ML estimates for real and hypothetical materials (not calculations).

When RbBa5SiSbO2 (Pmn2_1, No. 31) is calculated with ML-r²SCAN+rVV10, the enthalpy of formation is -1.57 eV/atom.
When hydrogen at an interstitial site in perovskite calcium tin oxide is calculated with ML-HSE (remark: further charges may be stable), the (0/1+) level relative to the valence band maximum is 4.19 eV.
We ran ML-r²SCAN+rVV10 with HSE06 band edges on a Cu2GeS3 (010) [Cc]/Ge (110) [Fd-3m] heterostructure, lattice match 2 and found that its valence band offset of Cu2GeS3 with respect to Ge is -0.58 eV.
When titanium on the vanadium site in RbVO(P2O7) (P2_1/c, No. 14) is calculated with ML-r²SCAN with HSE06 band edges (remark: further charges may be stable), the (0/1+) level relative to the valence band maximum is 1.09 eV.
When Ag2RhF5 (Cmcm, No. 63) is calculated with ML-r²SCAN (remark: without LO-TO splitting), the highest Γ-point phonon frequency is 547 cm⁻¹.
When N on Ge's site in ZnGeN2 (I-42d) is calculated with ML-r²SCAN with HSE06 band edges (remark: further charges may be stable), the (0/1+) level relative to the valence band maximum is 2.00 eV.
When Sr2ZnIn7 (R-3m, No. 166) is calculated with ML-r²SCAN, the enthalpy of formation is -0.35 eV/atom.
When amorphous Ge10As6Te61S23 (at.%) is calculated with ML-r²SCAN with HSE06's shift (remark: a learned potential made the glass; this method failed a lab check), the estimated Tauc band gap is 0.72 eV.